Surrogate-model predictions

{"compound": "monoclinic HfO2", "system": "single Li interstitial and interstitial Mn on neighbouring sites", "method": "ML-predicted HSE06", "neutral complex dissociation energy [eV]": 1.53}
{"compound": "α-Al2O3", "system": "Ba on the Al sublattice directly beside substitutional Nb on the Al site", "method": "ML-estimated HSE06", "binding energy with the Fermi level at mid-gap [eV]": 1.1}
{"compound": "wurtzite GaN", "space_group": "P63mc", "system": "vacancy of Ga next to a vacancy of Ga", "method": "ML-predicted HSE06", "energy released by the reaction v_Ga(-2) + v_Ga(-2) → v_Ga–v_Ga(-4) [eV]": -0.75}